Estimated by a model fitted to DFT

1. ScPd3(100) (Pm-3m)/FeSi(100) (P213): surrogate r2SCAN+rVV10 (remark: this method failed a lab check: work of separation) work of separation 3.57 J/m²
2. Ca(001)/Al-terminated aluminium diboride-structured AlB2(0001): surrogate r2SCAN+rVV10 (remark: this method has passed no lab check, and failed one on pairs that react) work of separation 1.4 J/m²
3. BaNbO3(110) (Pm-3m)/YB6(110) (Pm-3m): surrogate r2SCAN+rVV10 work of separation 2.7 J/m²
4. Pd(100) (Fm-3m)/TlInS2(0001) (P63/mmc): surrogate r2SCAN+rVV10 (remark: this method failed a lab check: work of separation) work of separation 1.13 J/m²
5. P42/mnm Ti2N(110) on P63/mmc Mo2GaC(10-12): surrogate r2SCAN+rVV10 work of separation 4.86 J/m²
6. Fe(110)/molybdite-structured MoO3(100): surrogate r2SCAN+rVV10 (remark: this method failed a lab check: a work of adhesion's change between two substrates) work of separation 1.68 J/m²
7. HoHg(111) (Pm-3m)/Dy(10-10) (P63/mmc): surrogate r2SCAN+rVV10 work of separation 2.31 J/m²
8. CdCN2(01-12) (R-3m)/BaO2(110) (I4/mmm): surrogate r2SCAN+rVV10 work of separation 0.61 J/m²
9. I4/mmm TiGa3(101) on I4/mmm TiAl3(001): surrogate r2SCAN+rVV10 work of separation 3.05 J/m²
10. V3Sn(100) (Pm-3n)/Zr3O(10-11) (R-3c): surrogate r2SCAN+rVV10 work of separation 3.52 J/m²
11. Tc(10-10) (P63/mmc)/AlSb(100) (F-43m): surrogate r2SCAN+rVV10 (remark: this method failed a lab check: work of separation) work of separation 2.98 J/m²
12. BaMg2P2(0001) (P-3m1)/BaZnO2(0001) (P3121): surrogate r2SCAN+rVV10 work of separation 1.17 J/m²
13. PdSb2(110) (Pa-3)/ZnS(110) (F-43m): surrogate r2SCAN+rVV10 (remark: this method failed a lab check: work of separation) work of separation 0.82 J/m²
14. Ac(111) (Fm-3m)/SnSe2(0001) (P-3m1): surrogate r2SCAN+rVV10 (remark: this method failed a lab check: work of separation) work of separation 2.79 J/m²
15. BaSe(100) (Fm-3m)/Ca3AsN(100) (Pnma): surrogate r2SCAN+rVV10 work of separation 0.5 J/m²
16. Fm-3m Ac(111) on Fm-3m PtIn2(111): surrogate r2SCAN+rVV10 work of separation 1.94 J/m²
17. AgMg(110)/V-terminated aluminium diboride-structured VB2(0001): surrogate r2SCAN+rVV10 (remark: this method has passed no lab check, and failed one on pairs that react) work of separation 3.23 J/m²
18. ThN(100) (Fm-3m)/LaPd3(100) (Pm-3m): surrogate r2SCAN+rVV10 work of separation 3.01 J/m²
19. Cmcm Ta3N5(001) on P4mm BaTiO3(100): surrogate r2SCAN+rVV10 work of separation 1.92 J/m²
20. SiC2N4(110) (Pn-3m)/Rb2O(110) (Fm-3m): surrogate r2SCAN+rVV10 work of separation 0.86 J/m²
21. SrF2(110) (Fm-3m)/ScVO4(101) (I41/amd): surrogate r2SCAN+rVV10 work of separation 0.94 J/m²
22. Im-3m Ta(111) on Fd-3m LuIr2(111): surrogate r2SCAN+rVV10 work of separation 5.32 J/m²
23. I4/m Zr5Te4(110) on Pm-3m KMgF3(110): surrogate r2SCAN+rVV10 (remark: this method failed a lab check: work of separation) work of separation 0.54 J/m²
24. SnTe(110) (Fm-3m)/SnS2(0001) (P-3m1): surrogate r2SCAN+rVV10 work of separation 0.3 J/m²
25. V(110) (Im-3m)/Bi2Ir2O7(110) (Fd-3m): surrogate r2SCAN+rVV10 work of separation 5.55 J/m²
26. Ni3Si(100) (Pm-3m)/MgF2(100) (P42/mnm): surrogate r2SCAN+rVV10 (remark: this method failed a lab check: work of separation) work of separation 0.57 J/m²
27. Cu3NbSe4(110) (P-43m)/SrTiO3(110) (Pm-3m): surrogate r2SCAN+rVV10 work of separation 0.82 J/m²
28. MoSe2(0001) (P63/mmc)/Ag2GeS3(010) (Cmc21): surrogate r2SCAN+rVV10 work of separation 0.32 J/m²
29. Ca(111) (Fm-3m)/HfC(100) (Fm-3m): surrogate r2SCAN+rVV10 work of separation 1.67 J/m²
30. TaRu(101) (P4/mmm)/Ti5Si3(0001) (P63/mcm): surrogate r2SCAN+rVV10 work of separation 4.1 J/m²
31. Cmcm BaPd(111) on P63/mmc Zr2N2S(0001): surrogate r2SCAN+rVV10 (remark: this method failed a lab check: work of separation) work of separation 1.16 J/m²
32. Co(111) (Fm-3m)/TaP(103) (I41md): surrogate r2SCAN+rVV10 work of separation 3.76 J/m²